| Crystal | Space group | Case | Theory | Remark | Trap level E<sub>t</sub> − E<sub>v</sub> (0/1+) [eV] |
|---|---|---|---|---|---|
| La2Zr2Ti7O21 | P-4 | interstitial O | ML-r2SCAN with HSE06 band edges | further charges may be stable | 1.24 |
| Ba<sub>6</sub>S<sub>5</sub>Se | #12 | interstitial S | ML-r2SCAN+rVV10 with HSE06 band edges | further charges may be stable | 0.33 |
| BiSb7Se12 | C2/m | interstitial Bi | ML-r2SCAN+rVV10 with HSE06 band edges | further charges may be stable | 0.63 |
| ordered MgTe<sub>0.75</sub>S<sub>0.25</sub> | #31 | N substitutional on S | ML-HSE06 hybrid DFT | further charges may be stable | 0.21 |
| cubic OSZr | - | Br substitutional on S | ML-HSE06 hybrid DFT | further charges may be stable | 3.49 |
| CaO<sub>5</sub>Ti<sub>2</sub> | #63 | O-site vacancy | ML-DD-RSH-CAM | further charges may be stable | 5.12 |
| WSe2 | R3m | interstitial W | ML-HSE06 hybrid DFT | further charges may be stable | 1.05 |
| ordered Mg<sub>0.75</sub>Zn<sub>0.25</sub>Te | #215 | Al substitutional on Mg | ML-r2SCAN+rVV10 with HSE06 band edges | further charges may be stable | 2.70 |
| GeO<sub>6</sub>TaY | #149 | W substitutional on Ta | ML-DD-RSH-CAM | further charges may be stable | 4.26 |
| O<sub>3</sub>TiZn | #148 | Ce substitutional on Zn | ML-r2SCAN with HSE06 band edges | further charges may be stable | 4.32 |
| ordered Mg<sub>0.75</sub>Zn<sub>0.25</sub>O | #8 | Mn substitutional on Mg | ML-HSE06 hybrid DFT | further charges may be stable | 1.65 |
| Al<sub>2</sub>BaP<sub>2</sub> | #11 | P-site vacancy | ML-HSE06 hybrid DFT | further charges may be stable | 0.76 |